Estimated by a model fitted to DFT

crystal & symmetry & case & theory & remark & result \\
\hline
2H-AlN & - & extra N atom between lattice sites and Be substituting for Al side by side & ML-estimated HSE06 & - & neutral-state association energy 2.89 eV \\
4H-SiC & - & S atom occupying a C site beside S on the C site & ML-HSE06 & - & pair binding energy (S_C(0) + S_C(+1) → S_C–S_C(+1)) 0.33 eV \\
InP & F-43m & -1 state of H in interstitial configuration, zinc-blende & ML-estimated HSE06 & - & migration barrier 1.11 eV \\
crystalline InGaZnO4, with Ga and Zn ordered in rows & - & single Mn interstitial paired with the Sb_Zn substitutional defect at nearest-neighbour distance & ML-predicted HSE06 & shallow levels aren't counted & ε(+6/+5) referenced to the valence band edge 0.37 eV \\
theta-Al2O3 & C2/m & nearest-neighbour pair of the S-on-O substitution and Mn at a site normally held by Al & ML-predicted HSE06 & shallow levels aren't counted & +3/+2 charge-state transition energy above the VBM 0.38 eV \\
monoclinic ZrO2 & - & interstitially diffusing As in charge state +3 & ML-HSE06 & - & activation energy for migration 3.01 eV \\
rock-salt MgO & - & Na-on-Mg substitution in the first coordination shell of Cd occupying one Mg site & estimated HSE06 & - & binding energy for all-neutral constituents 1.14 eV \\
wurtzite GaN & P63mc & As replacing a Ga atom next to an O_N substitution & surrogate HSE06 & shallow levels aren't counted & ε(+3/+1) − E_V 1.29 eV \\
silicon & - & complex of interstitial Na and interstitial Si & estimated HSE06 & - & energy released by the reaction Na_i(+1) + Si_i(0) → Na_i–Si_i(+1) 0.56 eV \\
ZB AsGa & - & complex of Fe at an interstitial site and vanadium at an interstitial site & ML-HSE06 hybrid DFT & shallow levels aren't counted & transition level above valence band (+1/0) 1.11 eV \\
SiO2 & - & Se_O bound to a nearest-neighbour O vacancy carrying total charge 0, α-quartz & estimated r2SCAN & - & migration barrier 4.95 eV \\
Hf0.5Zr0.5O2 in hafnia's polar orthorhombic form, with Hf and Zr in alternate (001) planes & - & Fe on Hf's site next to interstitial H & ML-predicted HSE06 & - & binding energy (positive if they attract) (Fermi level at the host's own trapped hole's level) 0.04 eV \\
sinoite (Si2N2O) & - & 1NN complex of substitutional As on the Si site with the Na interstitial & ML-estimated HSE06 & - & pair binding energy at total charge +2 -0.74 eV \\
YOF & R-3m & Au migration by the interstitial mechanism, rhombohedral, charge +1 & ML-estimated r2SCAN & - & rate-limiting migration barrier 1.39 eV \\
monoclinic HfO2 & - & N_i interstitial beside a vacancy on the oxygen site & ML-HSE06 & - & neutral-state association energy 3.41 eV \\
Ga2O3 & - & interstitial I atoms [+1], β-phase & surrogate HSE06 & - & migration energy 0.35 eV \\